amorphous Sb–Se (18 at.% Sb and 82 at.% Se)
functional: ML-r2SCAN+D3
remark: a learned potential made the glass
predicted E<sub>g</sub> (without band tails): 1.12 eV

amorphous As26Ge74
functional: ML-r2SCAN+D3
remark: a learned potential made the glass
predicted E<sub>g</sub> (without band tails): 1.29 eV

amorphous Ge–As–Te–Se (7 at.% Ge, 13 at.% As, 21 at.% Te and 59 at.% Se)
functional: ML-HSE
remark: a learned potential made the glass
predicted E<sub>g</sub> (without band tails): 1.85 eV

amorphous Ga–As–Te–S (29 at.% Ga, 28 at.% As, 23 at.% Te and 20 at.% S)
functional: ML-r2SCAN+D3
remark: a learned potential made the glass
predicted E<sub>g</sub> (without band tails): 1.49 eV